amorphous Si72Ba28 oxynitride with 32% N; ML-r2SCAN+rVV10 (remark: a learned potential made the glass); Young modulus 78 GPa
glassy Zn₀.₈₆Ga₀.₁₄O₁.₀₇; ML-r2SCAN+rVV10 (remark: a learned potential made the glass); Young modulus 89 GPa
glassy AlSiBOxNy (Al:Si:B = 53:40:7, O:N = 66:34); ML-r2SCAN+rVV10 (remark: a learned potential made the glass); Young modulus 156 GPa
amorphous Hf46Si31Al23 oxide; ML-r2SCAN+rVV10 (remark: a learned potential made the glass); Young modulus 115 GPa
glassy B₀.₄₃Si₀.₃₈Al₀.₁₉O₁.₆₉; ML-r2SCAN+rVV10 (remark: a learned potential made the glass); Young modulus 49.6 GPa
glassy Ge₆Sb₈Se₈₆; ML-r2SCAN+rVV10 (remark: a learned potential made the glass); Young modulus 13.3 GPa
glassy Si₀.₅₁Al₀.₃₄Ge₀.₁₅O₁.₈₃; ML-r2SCAN+rVV10 (remark: a learned potential made the glass); Young modulus 75 GPa
glassy Al₀.₅₉Ta₀.₄₁O₁.₉₁; ML-r2SCAN+rVV10 (remark: a learned potential made the glass); Young modulus 120 GPa
glassy Hf₀.₅₅Si₀.₃₆Ti₀.₀₉O₂; ML-r2SCAN+rVV10 (remark: a learned potential made the glass); Young modulus 105 GPa
amorphous Ge34Sb13Te53; ML-r2SCAN+rVV10 (remark: a learned potential made the glass); Young modulus 25.7 GPa
amorphous Al22Si10Se68; ML-r2SCAN+rVV10 (remark: a learned potential made the glass); Young modulus 21.9 GPa
glassy Si–C–H (54 at.% Si, 13 at.% C and 33 at.% H, ρ = 1.992 g/cm³); ML-r2SCAN+rVV10 (remark: a learned potential made the glass); Young modulus 77 GPa
amorphous Co94La6 oxide; ML-r2SCAN+rVV10 (remark: a learned potential made the glass); Young modulus 107 GPa
glassy Sn₀.₇₄Zr₀.₁₇P₀.₀₉O₂.₀₄₅; ML-r2SCAN+rVV10 (remark: a learned potential made the glass); Young modulus 118 GPa
glassy Si₀.₆B₀.₃₂K₀.₀₈O₁.₇₂; ML-r2SCAN+rVV10 (remark: a learned potential made the glass); Young modulus 41.9 GPa
glassy Si₀.₈₂Al₀.₁₄Nb₀.₀₄O₁.₉₅; ML-r2SCAN+rVV10 (remark: a learned potential made the glass); Young modulus 68 GPa
amorphous C63H31Si4N2 at 2.760 g/cm³; ML-r2SCAN+rVV10 (remark: a learned potential made the glass); Young modulus 438 GPa
amorphous In83W10Ge7 oxide; ML-r2SCAN+rVV10 (remark: a learned potential made the glass); Young modulus 98 GPa
amorphous B22Se53Te25; ML-r2SCAN+rVV10 (remark: a learned potential made the glass); Young modulus 16.9 GPa
glassy SiHfOxNy (Si:Hf = 91:9, O:N = 65:35); ML-r2SCAN+rVV10 (remark: a learned potential made the glass); Young modulus 127 GPa
glassy Sn₀.₇₈In₀.₁Ge₀.₀₈Si₀.₀₄O₁.₉₅; ML-r2SCAN+rVV10 (remark: a learned potential made the glass); Young modulus 119 GPa
melt-quenched amorphous Fe₈₉Nb₅P₆; ML-r²SCAN (remark: a learned potential made the glass; the modulus is about 15% above a fully relaxed glass's); Young modulus 145 GPa
glassy Si₀.₈₇C₀.₁₃ (ρ = 2.395 g/cm³); ML-r2SCAN+rVV10 (remark: a learned potential made the glass); Young modulus 132 GPa
glassy B₇₈Hf₁₅W₇; ML-r²SCAN (remark: a learned potential made the glass; the modulus is about 15% above a fully relaxed glass's); Young modulus 253 GPa
amorphous Zr81Ir12La7 oxynitride with 8% N; ML-r2SCAN+rVV10 (remark: a learned potential made the glass); Young modulus 130 GPa
melt-quenched amorphous Co₁₆Mo₅₇Ni₁₄Ti₁₃; ML-r²SCAN (remark: a learned potential made the glass; the modulus is about 15% above a fully relaxed glass's); Young modulus 150 GPa
glassy Sn₀.₆₈Zn₀.₃₂O₁.₆₈; ML-r2SCAN+rVV10 (remark: a learned potential made the glass); Young modulus 121 GPa
amorphous Sb13Te87; ML-r2SCAN+rVV10 (remark: a learned potential made the glass); Young modulus 20.0 GPa
glassy AlSiZrOxNy (Al:Si:Zr = 56:29:15, O:N = 88:12); ML-r2SCAN+rVV10 (remark: a learned potential made the glass); Young modulus 133 GPa
glassy S₄₂Sb₂₃Zr₃₅; ML-r2SCAN+rVV10 (remark: a learned potential made the glass); Young modulus 61 GPa
glassy Zn₀.₄₇In₀.₄₄Ga₀.₀₉O₁.₂₇; ML-r2SCAN+rVV10 (remark: a learned potential made the glass); Young modulus 102 GPa
amorphous Ge24Ga6Te70; ML-r2SCAN+rVV10 (remark: a learned potential made the glass); Young modulus 21.7 GPa